Estimates, from a fitted model

Each compound, then its ML-estimated fundamental gap [electron volts]
CdO0.07S0.93: 2.30
Cu2.09Zn1.06Ge0.855Sn0.095Se4: 1.32
rubidium potassium sulfide (RbKS): 2.85
S3TePbO7 [Pnma, no. 62]: 3.24
NaGeAs: 0.89
rubidium mercury chloride (RbHg2Cl5): 3.83
TeMgPSe2: 2.24
zinc cadmium gallium telluride (Zn4Cd4Ga6Te17): 1.69